ML estimates

crystal	theory	interface energy per unit area [J m⁻²]
Ti3Ir in contact with β-Ga2O3 (001)	ML-r2SCAN meta-GGA	-3.0